Estimates, from a fitted model

Columns: ML-estimated fusion temperature [K]; ML-estimated formation enthalpy [eV/atom]; ML-estimated Debye characteristic temperature [kelvin]; ML-estimated total thermal conductivity [W/(m K)]
LuO = 2809 -3.09 349 26.0
Bi2 Ir3 S2 = 1351 -0.26 194 4.32
CaSiIr2 = 1953 -0.72 287 20.4
PbClBr = 700 -1.12 132 0.51
F15 Rb3 Sn3 Sr1 W1 = 733 -2.84 205 0.68
Ca2 H6 Mg1 = 1118 -0.49 595 5.6
I1 Ir1 O1 = 1233 -0.46 173 7.2
Fe2 V1 = 1734 -0.12 494 15.7
ReAs2H8Cl6 = 368 -0.52 181 1.15
Eu1 Pt1 = 1849 -1.02 173 14.3
Sn7Fe3 = 1053 -0.02 289 6.9
I1 Rb1 Se3 Tm2 = 1595 -1.92 181 1.16
P6/mmm YGe2 = 1397 -0.64 262 14.4
Rb8SnTe6 = 978 -1.06 119 0.63
CrGaSi = 1271 -0.20 501 8.2
DyGa3S6 = 1348 -1.29 288 1.20